ML estimates for possibly hypothetical materials (not calculations)

MoCaON$_{2}$ (P1) by ML-r²SCAN → bulk modulus K 141 GPa
TaLaO$_{4}$ (P2/c), Nb$_{\mathrm{Ta}}$ defect by an ML model of the study of a defect (r²SCAN, against HSE06's band edges) (remark: further charges may be stable) → ΔH$_{f}$ of the defect at E$_{F}$ = E$_{VBM}$ + E$_{g}$/2 in its most favorable growth limit 0.32 eV
Ti$_{3}$CaSr$_{3}$GeO$_{12}$ (P6$_{3}$) by ML-r²SCAN → static dielectric constant ε$_{0}$ 54.3
InGaAs (In fraction 0.375)/InAlP (In fraction 0.3125) heterostructure, strained to GaAs (110) by ML-HSE06 + spin-orbit coupling (remark: this method failed a lab check) → conduction band offset ΔE$_{c}$ (positive if lower in the first layer) 0.34 eV
CdMg$_{2}$Rb$_{3}$Cl$_{9}$ (P$\bar{3}$m1) by ML-HSE → predicted band gap E$_{g}$ 4.97 eV
amorphous Sm2O3 on Si3Ge by ML-r²SCAN with hybrid band edges (remark: a learned potential made the glass; this method failed a lab check; 4f levels left out) → conduction band offset ΔE$_{c}$ (positive if lower in the semiconductor) 1.68 eV
Bi$_{2}$CaSb (I$\bar{4}$) by ML-r²SCAN → shear modulus G 11.7 GPa
Ga$_{3}$Ni$_{8}$Ti$_{5}$ (Pm$\bar{3}$m) by ML-r²SCAN → predicted band gap E$_{g}$ 0.00 eV
ZrSi/GaP(110) Schottky contact by ML-r²SCAN → areal energy density of the interface 0.47 J/m²
Au$_{3}$RhPdCu$_{3}$Zr$_{4}$ (R3m) by ML-r²SCAN → heat of formation -0.50 eV/atom
P-As-Bi-S glass (29 at.% As, 18 at.% Bi and 7 at.% S, balance P) by ML-r²SCAN+rVV10 (remark: a learned potential made the glass) → mass density ρ$_{m}$ 4.79 g/cm3
amorphous Ge41Sb38Se11Te10 by ML-r²SCAN+rVV10 (remark: a learned potential made the glass) → Young's modulus 38.7 GPa
Fm-3m Al(110) on I-42d CuBSe2(101) by ML-r²SCAN+rVV10 with HSE06 band edges (remark: this method failed a lab check) → barrier height Φ$_{Bn}$ 1.57 eV
Nd2AuCu (Amm2) by ML-r²SCAN → bulk modulus K 69 GPa
Zr5PtSn3 (C2/c) by ML-r²SCAN+rVV10 → predicted band gap E$_{g}$ 0.00 eV
InGaAs (In fraction 0.5625)/In$_{0.125}$Al$_{0.4375}$Ga$_{0.4375}$As heterostructure, strained to InP (001) by ML-HSE06 + spin-orbit coupling (remark: this method failed a lab check) → valence band offset ΔE$_{v}$ (positive if lower in the second layer) 0.11 eV
Co6CuP4 (P-6m2) by ML-r²SCAN → bulk modulus K 230 GPa
monolayer α-In2Se3 (octahedral In down) on AuAl2(111) by ML-r²SCAN+rVV10 with HSE06 band edges (remark: this method failed a lab check) → barrier height Φ$_{Bn}$ -0.44 eV
Y2Ni2AgZn5 (P4/mbm) by ML-r²SCAN → bare plasma frequency ω$_{pl}$ 3.93 eV
Si$_{0.114}$B$_{0.886}$:H glass (12 at.% H, density 1.802 g/cm³) by ML-r²SCAN+rVV10 (remark: a learned potential made the glass) → formation energy per atom (E$_{form}$) 0.24 eV/atom
ZrHfSc$_{2}$CN$_{3}$ (R3m) by ML-r²SCAN → predicted band gap E$_{g}$ 0.00 eV
UHgSr$_{2}$N$_{4}$ (P2/m) by ML-r²SCAN → electron effective mass m* 3.3 m_0
film of ZnSe(110) on SbI$_{3}$(01$\bar{1}$2) by ML-r²SCAN+rVV10 with HSE06 band edges → valence band offset ΔE$_{v}$ (positive if lower in the substrate) 0.31 eV
RaSr3Ti4O12 (I4mm) by ML-r²SCAN → bulk modulus K 145 GPa